Learned estimates of DFT results for possibly hypothetical materials

Calculations on Ir3TcGa2Ta2Sm in I4/mmm, tetragonal with ML-r²SCAN yield a bulk resistivity at room temperature of 47 micro-ohm cm.

With ML-r2SCAN+rVV10, we obtain for amorphous zirconium-hafnium-nitrogen (67 at.% Zr, 23 at.% Hf and 10 at.% N, 2.727 g/cm3) (remark: a learned potential made the glass) a formation energy per atom of -0.11 eV per atom.

Calculations on Ga on amorphous HfO2 with ML-r²SCAN (remark: a learned potential made the glass) yield a work of separation W_sep without relaxation of 0.79 J m⁻².

With ML-r²SCAN, we obtain for crystalline Ru3Rh on amorphous ZrO2, with 4.5 O/nm² at the interface (remark: a learned potential made the glass; this method failed a lab check) a Φ_m,eff of 5.14 eV.

With ML-r2SCAN+rVV10, we obtain for Mg3TeSe2(11-1) surface in Cc, monoclinic (from the bulk band edges) an IP of 6.27 eV.

Calculations on AlLiK2As2 in P-1, triclinic with ML-HSE yield a predicted E_g of 2.00 eV.

Calculations on Ti5Si3B in P63/mcm, hexagonal with ML-r²SCAN yield a bulk modulus of 161 GPa.

With ML-r²SCAN, we obtain for WPt on amorphous SiO2 (remark: a learned potential made the glass; this method failed a lab check) a Φ_m,eff of 4.68 eV.

Calculations on a hexagonal CuAlO2(10-10)/chalcopyrite CaGeN2(001) stack with ML-r2SCAN+rVV10 with HSE06 band edges yield a valence band offset E_v(film) − E_v(substrate) of -0.22 eV.

Calculations on MoNbTh3(100) surface in Pn-3, cubic with ML-r2SCAN+rVV10 yield a work function Φ of 3.25 eV.

With ML-r2SCAN+rVV10, we obtain for CdCsFCl2 in P-1, triclinic a ΔH_f of -2.13 eV per atom.

Calculations on VCrO3(001) surface in Pnma, orthorhombic with ML-r²SCAN yield a surface energy γ of 1.71 J m⁻².